Au6 Ba4 Ni3 Sr8 Zn3 [R3m] by ML-r²SCAN => free-carrier plasma frequency 2.07 eV